Estimates from a network trained on simulations for possibly hypothetical materials (not simulated directly):

## MoNi<sub>6</sub>Au [P4/mmm, #123], (101) surface
ML-r2SCAN results
nitrogen adsorption energy calculated with the r²SCAN functional: -0.90 eV

## RaSrO16 [P1]
ML-r2SCAN results
enthalpy of formation: -0.62 eV per atom

## RbAsP<sub>2</sub>O<sub>7</sub> [C2, #5]
ML-HSE06 results
estimated band gap: 6.11 eV

## VPt<sub>2</sub>/Ga<sub>2</sub>AsP(001)
ML-r2SCAN results
γ<sub>int</sub>: 0.79 J/m^2

## AcCu<sub>2</sub> [I4<sub>1</sub>/amd, #141], (103) surface
ML-r2SCAN results
work function φ: 3.02 eV

## Sc<sub>9</sub>Ti<sub>3</sub>NbB<sub>3</sub> [P6<sub>3</sub>/mmc, #194], (0001) surface
an ML model of the study of adsorption in HSE06+D4 (starting from r2SCAN's structures) results
ΔE<sub>ads</sub> of H (HSE06-D4): -1.40 eV

## Ba<sub>4</sub>MgScRuMoO<sub>12</sub> [Pmmn, #59]
ML-r2SCAN+U, with HSE06's ε∞ results
total (electronic + ionic) dielectric constant: 32.1

## La<sub>3</sub>TiBe<sub>2</sub>Os<sub>3</sub>Pt<sub>9</sub> [Pm, #6], (101) surface
ML-r2SCAN+rVV10 results
work function φ: 4.03 eV

## Sc<sub>6</sub>SiS<sub>4</sub> [Cmcm, #63]
ML-r2SCAN results
intrinsic resistivity at 300 K: 104 μΩ cm

## Hg1212 (Hg1212), (101) surface
ML-r2SCAN results
IP: 3.58 eV

## amorphous N0.9Nb0.1O1.6 on GaN
ML-r2SCAN with hybrid band edges results
remark: a learned potential made the glass; this method failed a lab check
conduction-band offset ΔE<sub>c</sub> (N<sub>0.9</sub>Nb<sub>0.1</sub>O<sub>1.6</sub> minus GaN): 2.05 eV

## MgC<sub>6</sub>As<sub>2</sub>H<sub>4</sub>Br<sub>2</sub> [P2<sub>1</sub>, #4]
ML-r2SCAN+rVV10 results
remark: without LO-TO splitting
highest phonon wavenumber at q = 0 (without LO–TO splitting): 2992 cm^-1

## LiMg4Ta2RhO11 [P-1]
ML-r2SCAN results
remark: without LO-TO splitting
highest phonon wavenumber at q = 0 (without LO–TO splitting): 804 cm^-1

## amorphous Sc68Hf24Nb8 oxide
ML-r2SCAN+rVV10 results
remark: a learned potential made the glass
energy of formation: -3.70 eV per atom

## ML h-BN/titanium diselenide
ML-r2SCAN+rVV10 with HSE06 band edges results
remark: this method failed a lab check
Schottky barrier to the conduction band: 3.99 eV

## FrLa(SeO<sub>4</sub>)<sub>2</sub> [P-3, #147]
ML-HSE06 results
estimated band gap: 6.23 eV